Machine-learning estimates, not calculations

Compound  Space group  Case  Functional  Result
monoclinic hafnium dioxide  P21/c  iron-tellurium pair (Fe_Hf–Te_O)  ML-HSE06  complex binding energy (positive means attraction) for (Fe_Hf–Te_O) (q = +2) from Fe_Hf (q = 0) + Te_O (q = +2) 2.47 eV
sapphire (aluminium oxide)  -  iron-carbon pair (Fe_Al–C_i)  ML-HSE06  complex binding energy (positive means attraction) for (Fe_Al–C_i) (q = 0) from Fe_Al (q = 0) + C_i (q = 0) 1.38 eV
alpha-gallium(III) nitride  -  carbon-silicon pair (C_Ga–Si_N)  ML-estimated HSE06  complex binding energy (positive means attraction) for (C_Ga–Si_N) (q = +1) from C_Ga (q = +1) + Si_N (q = 0) 2.2 eV